Neural-network predictions for possibly hypothetical materials

With ML-r²SCAN+rVV10 with HSE06 band edges, we obtain for the scheelite-type LiYF₄(112)–Ag(111) interface a ΦBn of 4.1 eV.
With ML-r2SCAN meta-GGA, we obtain for NaDy(SO4)2·H2O (P3121) a static εr of 7.